Surrogate-model predictions

ML-estimated r²SCAN+rVV10 run on Cmcm BaPd(010) with a P6₃/mmc Zr(101̄0) overlayer finished: ideal work of separation = 1.8 J m⁻²
ML-estimated r²SCAN+rVV10 run on I4/mmm CaO₂(001) with a P3̄m1 La₂O₃(0001) overlayer finished: ideal work of separation = 0.7 J m⁻²
ML-estimated r²SCAN+rVV10 run on Pnma Ba3GeO(010) on I-42m Cu2ZnGeS4(001) finished: ideal work of separation = 1.1 J m⁻²
ML-estimated r²SCAN+rVV10 run on Pnnm RuSb₂(010) with a Pnma TiB(001) overlayer (remark: this method failed a lab check: work of separation) finished: ideal work of separation = 2.5 J m⁻²
ML-estimated r²SCAN+rVV10 run on Cmc21 MoP2(021) on Fddd TiSi2(111) finished: ideal work of separation = 2.4 J m⁻²
ML-estimated r²SCAN+rVV10 run on F4̄3m AgI(111)B with a P6₃/mmc ZrNi₃(0001) overlayer (remark: this method failed a lab check: work of separation) finished: ideal work of separation = 1.6 J m⁻²
ML-estimated r²SCAN+rVV10 run on P4/nmm Bi2OS2(001) on I4mm Pb2ZrTiO6(100) [perovskite (110)] finished: ideal work of separation = 0.7 J m⁻²
ML-estimated r²SCAN+rVV10 run on Cmcm Pd3Te2(010) on Pa-3 RuS2(100) (remark: this method failed a lab check: work of separation) finished: ideal work of separation = 1.6 J m⁻²
ML-estimated r²SCAN+rVV10 run on P-62m Pt2Ge(10-10) on P6/mmm YSi2(11-20) finished: ideal work of separation = 2.7 J m⁻²
ML-estimated r²SCAN+rVV10 run on Sn(100) coating on NaF(110) (remark: this method failed a lab check: a work of adhesion's change between two substrates) finished: ideal work of separation = 0.4 J m⁻²
ML-estimated r²SCAN+rVV10 run on Fm3̄m Ag(111) with a Fm3̄m Cu(110) overlayer finished: ideal work of separation = 2.7 J m⁻²
ML-estimated r²SCAN+rVV10 run on P4/mbm YB₄(110) with a P6/mmm LaCu₂(101̄1) overlayer finished: ideal work of separation = 3.2 J m⁻²
ML-estimated r²SCAN+rVV10 run on Ba(110) coating on SrF₂(111) (remark: this method failed a lab check: a work of adhesion's change between two substrates) finished: ideal work of separation = 0.4 J m⁻²
ML-estimated r²SCAN+rVV10 run on P6₃/mmc MoSe₂(0001) with a P6/mmm BaAg₅(101̄0) overlayer (remark: this method failed a lab check: work of separation) finished: ideal work of separation = 0.9 J m⁻²
ML-estimated r²SCAN+rVV10 run on Pm3̄m YZn(110) with a Fm3̄m ScS(100) overlayer finished: ideal work of separation = 1.3 J m⁻²
ML-estimated r²SCAN+rVV10 run on Cmcm KCuO₂(110) with a P6₃/mmc ZrNi₃(0001) overlayer (remark: this method failed a lab check: work of separation) finished: ideal work of separation = 2.4 J m⁻²